Predictions of a model fitted to DFT for possibly hypothetical materials (not calculations):

## a-Ga-La-O-N (cation ratio Ga:La = 55:45, N/(N+O) = 0.4)
an ML model of a learned potential results
density: 5.4 g/cm³

## Rb3LiPu2Ga2Cl16 (space group P1, triclinic)
ML-HSE06 results
predicted band gap: 3.6 eV

## lanthanum oxide (110) (Ia-3)/yttrium scandate (100) (Pnma) junction
ML-r2SCAN+rVV10 with HSE06 band edges results
valence offset (film less substrate): 0.5 eV

## a-ZrLaBaOx (Zr:La:Ba = 59:29:12)
ML-r2SCAN results
remark: a learned potential made the glass
static dielectric constant: 22

## V3B2(110) (P4/mbm) deposited on tungsten(111) (Im-3m)
ML-r2SCAN+rVV10 results
remark: this method failed a lab check
work of separation: 5.6 J/m²

## Y2Fe5B4 (space group Fmmm), (311) surface
ML-r2SCAN results
surface energy: 2.1 J/m²

## LaTe on α-Ga2O3(0001)
ML-r2SCAN with HSE06 band edges results
remark: this method failed a lab check
electron barrier: 0.3 eV

## Ca15Ta9Al4O38 (space group P4/mmm, tetragonal), Ca/Ta site exchange, charge: 0
ML-r2SCAN results
energy to exchange two nearby atoms: 2.7 eV

## monolayer GaSe on Ru(11-20)
ML-r2SCAN+rVV10 results
unrelaxed work of separation: 1.6 J/m²

## (001)-oriented stannous bromide surface (space group Pca21, orthorhombic)
ML-r2SCAN+rVV10 results
surface energy: 0.2 J/m²

## molybdenum(110) on Y-terminated aluminium diboride-type yttrium diboride (11−21)
ML-r2SCAN+rVV10 results
remark: this method failed a lab check
work of separation: 3.1 J/m²

## SrPdO2 (space group Cmcm), (130) surface
ML-r2SCAN results
ionization energy: 3.5 eV

## CaFe2O4-type strontium scandate
ML-r2SCAN results
bulk modulus: 153 GPa

## Bi3Nb on amorphous ZrO2
ML-r2SCAN results
remark: a learned potential made the glass; this method failed a lab check
effective work function: 4.4 eV

## (001)-oriented CrNb10VPTe15 surface (space group Pm, monoclinic)
ML-r2SCAN results
adsorption energy of H by r2SCAN: -0.8 eV

## Pb3Cu8ZnO8 (space group P2/c, monoclinic)
ML-r2SCAN+U+rVV10 results
formation energy: -0.8 eV per atom